ML-estimated θ_D of NdBe13 is 893 kelvins at RT.
The ML-estimated thermal conductivity of As0.9PdSb0.1, for what it's worth, is 6.6 W/(m K).
The ML-estimated bandgap of RbFe2BiO5 is 1.9 eV at ambient temperature.
Inset: Tl3SbSe3; ML-estimated Debye θ = 89 K.
By comparison, the ML-estimated refractive index of MnAsS2Cl is 2.5.
The ML-estimated volume per atom of In4Cu2Se7 is 26.9 Å³ at ambient temperature.
The ML-estimated thermal conductivity of CaH4SeO6 (space group C2/c) takes the value 1.95 W/(m K).
As a reference point, SrAu(ClO3)5 has an ML-estimated band gap of 3.71 electron volts.
Typical ML-estimated band gap of BS0.01N0.99: 6.3 eV
One useful number: PdBr has an ML-estimated refractive index of 3.77.
Room-temperature ML-estimated volume per atom V₀ of Sr3Ga2P6H6O18: 12.52 Å³/atom
S0.3O0.7 -> ML-estimated Debye temperature Θ_D: 246 K
# ML-estimated Debye temperature of YAlF6: 540 K
fwiw the ML-estimated volume per atom of LaMn12 is 14.0 Å³
Mn6GeS5 — ML-estimated high-frequency permittivity: 8.2
Furthermore, Nb0.8154Hf0.0166B2 [P6/mmm] exhibits an ML-estimated specific electrical resistance of 11.8 μΩ cm.